Q: What does ML-DFT (r2SCAN) give for triclinic Al2 S6 Si1 Sn1 (space group P1, no. 1)?
A: The sound velocity v_T (shear mode) is 2.50 km/s.

Task: estimate the ML-DFT (r2SCAN) result for TiIr5Ga4 (space group P4/mmm).
Answer: θ_Debye 334 K

Q: What does ML-r²SCAN+U give for rhombohedral Cs2 Mn1 O11 U3 (space group R-3c, no. 167)?
A: The vibrational free energy at 50 K is 53.1 meV/atom.

Task: estimate the ML-DFT (r2SCAN) result for Mg4ZnGa (space group P4/mmm).
Answer: density of states at the Fermi energy 0.360 per eV per atom

Q: What does ML-r²SCAN+U and HSE06 give for Ti2V4TcO14 (space group Pnma)?
A: The band strength A of the most intense IR absorption is 4420 km/mol.

Task: estimate the ML-r²SCAN+rVV10 result for orthorhombic Ba1 H4 S3 (space group Pmc2_1, no. 26).
Answer: energy separation between the two highest valence bands 0.001 eV

Task: estimate the ML-DFT (r2SCAN) result for LaAgTaAl (space group P4/nmm).
Answer: opaque-surface solar absorptance α_sol 39.4 %

Task: estimate the ML-DFT (r2SCAN) result for tetragonal Ag2 F6 Hf1 (space group P4_2/mnm, no. 136).
Answer: bulk modulus 47 GPa